Estimates, from a fitted model

For each compound: ML-estimated band gap [eV]; ML-estimated volume per atom V₀ [Å³]; ML-estimated high-frequency dielectric constant
Cs0.99K0.01SbSe2, 1.70 35 6.2
Ga1.7Sb0.3Te0.3, 0.70 24 17.9
CrTlCaF6, 3.75 15.4 2.42
IrPS0.98O0.02, 1.76 14.9 12.5
Er2O0.08Se4.92Sn, 1.01 24 9.5
CrAsCl2O2, 2.29 18.6 4.03
S1.71Bi2Se1.29, 0.62 26 16.8
Mg0.83Sr1.17CuWO6, 2.36 11.5 4.42
RbLa3Br10, 5.09 32 3.67
K2Sc3.85In0.15GeO9, 5.06 13.4 3.45
Mg0.3Ni1.7SiO4, 4.39 9.8 3.37
Si0.03Ge0.97PbS3, 2.38 25 7.0
CoBO3, 2.34 8.1 5.1
Ge0.75Mn0.25I2, 2.42 36 6.9
Mg0.016Cd0.184In2.4Ag0.4Te4, 0.71 34 9.0
TiSnS2.6Se0.4, 0.77 22 12.3
LiBi3Br2O4, 2.96 18.7 5.4
GaAg3Se3, 1.32 23 7.6
Bi2CaS4, 1.21 25 9.8
Fm-3m Cs3NdF6, 8.97 24 2.14
orthorhombic Sr1.4Mn0.6RuO5 (#62), 0.78 12.3 7.2
InLaBa2O5, 3.85 17.9 3.98
Pr6Zn3Mn3MoO21, 1.91 12.1 5.1
Li2GeSnSe4, 1.56 23 8.5
Lu0.63Sm0.37VO4, 3.61 13.4 3.99
Mg0.2Zn0.8Se, 2.91 23 5.6
Ba0.4Zn1.6GeTe2S2, 1.66 27 6.9
K2La2Sb2S8.64Se0.36, 2.13 27 5.8
BiBaSe2F, 0.88 27 11.2
cubic Eu0.05Gd0.95N (#225), 1.32 15.6 10.4
Ba0.05Sr0.95TeRuO6, 1.11 14.0 4.67
AgCr5Se8, 0.74 21 11.0